Values estimated by a neural network for known or invented materials

Calculations on LiGa10Co9Mo3Pd2 (space group Cmc21) with ML-r2SCAN meta-GGA yield a cohesive energy of 4.12 eV/atom.

Calculations on monoclinic CaCl3F10In (space group Pc, no. 7) with ML-r2SCAN meta-GGA yield a cohesive energy of 3.07 eV/atom.